{"formula": "scandium tungsten nitride (Sc3W8N16)", "sg": "R-3m", "xc": "ML-r²SCAN", "plasma frequency [eV]": 1.89}
{"formula": "DyYMnAl2 intermetallic", "sg": "I-4", "xc": "ML-r²SCAN", "plasma frequency [eV]": 2.01}
{"formula": "lanthanum rhodium germanide (LaRh3Ge2)", "sg": "P6/mmm", "xc": "ML-r²SCAN", "plasma frequency [eV]": 4.79}
{"formula": "DyMgSc5In7 intermetallic", "sg": "Cc", "xc": "ML-r²SCAN", "plasma frequency [eV]": 2.95}
{"formula": "holmium rhenium carbide (HoReC4)", "sg": "Pbam", "xc": "ML-r²SCAN", "plasma frequency [eV]": 2.72}
{"formula": "BaFeGa", "sg": "P-6m2", "xc": "ML-r²SCAN", "plasma frequency [eV]": 2.32}
{"formula": "barium gold germanide (BaAuGe)", "sg": "P2_13", "xc": "ML-r²SCAN", "plasma frequency [eV]": 1.77}
{"formula": "hafnium palladium arsenide (HfPdAs)", "sg": "P-62m", "xc": "ML-r²SCAN", "plasma frequency [eV]": 2.73}
{"formula": "ThFe2Al10 intermetallic", "sg": "Cmcm", "xc": "ML-r²SCAN", "plasma frequency [eV]": 1.97}
{"formula": "Tb4RhIn intermetallic", "sg": "F-43m", "xc": "ML-r²SCAN", "plasma frequency [eV]": 1.28}
{"formula": "strontium magnesium copper germanide (SrMgCu2Ge2)", "sg": "P-3m1", "xc": "ML-r²SCAN", "plasma frequency [eV]": 4.91}
{"formula": "ZnCo6Au", "sg": "Pm-3m", "xc": "ML-r²SCAN, from the Fermi surface", "mean plasma frequency [eV]": 6.06}
{"formula": "Mo2SnCr2ZnSc2", "sg": "P3m1", "xc": "ML-r²SCAN", "plasma frequency [eV]": 1.93}
{"formula": "U3Ag3AlS8", "sg": "R-3m", "xc": "ML-r²SCAN", "plasma frequency [eV]": 0.76}
{"formula": "Ba3Zn4Sn2 intermetallic", "sg": "C2/m", "xc": "ML-r²SCAN", "plasma frequency [eV]": 2.31}
{"formula": "ScNiIrGa", "sg": "F-43m", "xc": "ML-r²SCAN", "plasma frequency [eV]": 5.01}
{"formula": "Pt7Pd3Cu2AlMg2", "sg": "Fmmm", "xc": "ML-r²SCAN", "plasma frequency [eV]": 5.17}
{"formula": "NbSnSb", "sg": "Fmmm", "xc": "ML-r²SCAN", "plasma frequency [eV]": 2.59}
{"formula": "W2FeRh intermetallic", "sg": "P4/mmm", "xc": "ML-r²SCAN", "plasma frequency [eV]": 5.87}
{"formula": "Zn16Sn2RhAu15 intermetallic", "sg": "P-31m", "xc": "ML-r²SCAN", "plasma frequency [eV]": 5.62}
{"formula": "Li3PtAl", "sg": "R3m", "xc": "ML-r²SCAN", "plasma frequency [eV]": 6.71}
{"formula": "LaPt3Zn2 intermetallic", "sg": "P6/mmm", "xc": "ML-r²SCAN", "plasma frequency [eV]": 5.15}
{"formula": "Sr3Pd6Ga2 intermetallic", "sg": "Im-3m", "xc": "ML-r²SCAN", "plasma frequency [eV]": 2.98}
{"formula": "lanthanum nickel phosphide (LaNi2P2)", "sg": "I4/mmm", "xc": "ML-r²SCAN", "intraband plasma energy at the r2SCAN level [eV]": 4.40}